KSbO₃/NaTaO₃ interface (substrate: AgNbO₃(001)) by an ML model of a dielectric-dependent hybrid with spin–orbit coupling (remark: this method failed a lab check) => barrier height for electrons going from KSbO₃ to NaTaO₃ 3.1 eV
Rb2As4S7 (P-1), (100) surface by ML-r2SCAN+rVV10 => E_surf 0.2 J m⁻²
amorphous Sb33Ge20Si12S35 by ML-r2SCAN+rVV10 (remark: a learned potential made the glass) => elastic modulus (E) 29 GPa
monoclinic CeCN₂Cl (P2₁/m, No. 11) by ML-DFT-r2SCAN => ε_∞ (r2SCAN) 4.4
(100)-oriented orthorhombic IrCoLa₂ surface (Amm2, No. 38) by ML-DFT-r2SCAN => E_surf 0.8 J m⁻²
OsP₂(101) deposited on SiO₂(001) (I4̄2d) by ML-r2SCAN+rVV10 (remark: this method failed a lab check) => work of separation (WoS) 1.7 J m⁻²
amorphous Ge44Hf31Nb20Si5 oxide by ML-DFT-r2SCAN (remark: a learned potential made the glass) => static k value 11
cubic HgNi₆Cs₂Fr₄Se₉ (Fm3̄m, No. 225) by ML-r2SCAN and r2SCAN+rVV10 => ε(0) 10